Estimates from a network trained on simulations for materials that may not exist (not calculations):

When MoNi in contact with a-SiO₂ is calculated with ML-r2SCAN (remark: a learned potential made the glass; this method failed a lab check), the effective gate work function φ_m,eff is 4.3 eV.
When Ru3Ir on amorphous SiO2 is calculated with ML-r2SCAN (remark: a learned potential made the glass; this method failed a lab check), the effective gate work function φ_m,eff is 4.5 eV.
We ran ML-r2SCAN on Fe₃Hf in contact with a-ZrO₂ (remark: a learned potential made the glass; this method failed a lab check) and found that its effective gate work function φ_m,eff is 3.9 eV.
We ran ML-r2SCAN on Al₃Be in contact with a-HfO₂ (remark: a learned potential made the glass; this method failed a lab check) and found that its effective gate work function φ_m,eff is 3.5 eV.
When LuBa in contact with a-HfO₂ is calculated with ML-r2SCAN (remark: a learned potential made the glass; this method failed a lab check), the effective gate work function φ_m,eff is 3.2 eV.
When crystalline Ag₃Ti in contact with a-Al₂O₃ is calculated with ML-r2SCAN (remark: a learned potential made the glass; this method failed a lab check), the effective gate work function φ_m,eff is 4.1 eV.
When NiRh in contact with a-HfO₂, with 4.5 interfacial O atoms per nm² is calculated with ML-r2SCAN (remark: a learned potential made the glass; this method failed a lab check), the effective gate work function φ_m,eff is 5.3 eV.
We ran ML-r2SCAN on crystalline CrYC₂ in contact with a-ZrO₂, with 7 interfacial O atoms per nm² (remark: a learned potential made the glass; this method failed a lab check) and found that its effective gate work function φ_m,eff is 3.7 eV.
When Re₃Ta in contact with a-Al₂O₃ is calculated with ML-r2SCAN (remark: a learned potential made the glass; this method failed a lab check), the effective gate work function φ_m,eff is 4.1 eV.
We ran ML-r2SCAN on crystalline Sc₃BeC₄ in contact with a-SiO₂ (remark: a learned potential made the glass; this method failed a lab check) and found that its effective gate work function φ_m,eff is 3.4 eV.
When crystalline trinickel aluminide in contact with a-Al₂O₃ is calculated with ML-r2SCAN (remark: a learned potential made the glass; this method failed a lab check), the effective gate work function φ_m,eff is 4.6 eV.
When PbY in contact with a-SiO₂ is calculated with ML-r2SCAN (remark: a learned potential made the glass; this method failed a lab check), the effective gate work function φ_m,eff is 3.5 eV.
We ran ML-r2SCAN on BaZr in contact with a-ZrO₂, with 7 interfacial O atoms per nm² (remark: a learned potential made the glass; this method failed a lab check) and found that its effective gate work function φ_m,eff is 3.5 eV.
When AgPt in contact with a-SiO₂ is calculated with ML-r2SCAN (remark: a learned potential made the glass; this method failed a lab check), the effective gate work function φ_m,eff is 4.1 eV.
When Os3Cr on amorphous SiO2 is calculated with ML-r2SCAN (remark: a learned potential made the glass; this method failed a lab check), the effective gate work function φ_m,eff is 4.5 eV.
When W₃Ca in contact with a-SiO₂ is calculated with ML-r2SCAN (remark: a learned potential made the glass; this method failed a lab check), the effective gate work function φ_m,eff is 3.1 eV.
When crystalline Nb₃ZrC₄ in contact with a-SiO₂ is calculated with ML-r2SCAN (remark: a learned potential made the glass; this method failed a lab check), the effective gate work function φ_m,eff is 4.0 eV.
We ran ML-r2SCAN on Bi₃Pt in contact with a-HfO₂ (remark: a learned potential made the glass; this method failed a lab check) and found that its effective gate work function φ_m,eff is 4.4 eV.
When crystalline platinum carbide in contact with a-ZrO₂ is calculated with ML-r2SCAN (remark: a learned potential made the glass; this method failed a lab check), the effective gate work function φ_m,eff is 4.6 eV.
We ran ML-r2SCAN on TlW in contact with a-HfO₂, with 4.5 interfacial O atoms per nm² (remark: a learned potential made the glass; this method failed a lab check) and found that its effective gate work function φ_m,eff is 4.6 eV.
When crystalline Ta₃Zr in contact with a-HfO₂, with 2 interfacial O atoms per nm² is calculated with ML-r2SCAN (remark: a learned potential made the glass; this method failed a lab check), the effective gate work function φ_m,eff is 3.7 eV.
We ran ML-r2SCAN on crystalline technetium in contact with a-HfO₂, with 2 interfacial O atoms per nm² (remark: a learned potential made the glass; this method failed a lab check) and found that its effective gate work function φ_m,eff is 4.4 eV.
We ran ML-r2SCAN on largely disordered Lu₃Nb in contact with a-Al₂O₃, with 4.5 interfacial O atoms per nm² (remark: a learned potential made the glass; this method failed a lab check) and found that its effective gate work function φ_m,eff is 3.2 eV.
We ran ML-r2SCAN on NbSi3 on amorphous HfO2 with 7 O/nm² between them (remark: a learned potential made the glass; this method failed a lab check) and found that its effective gate work function φ_m,eff is 4.0 eV.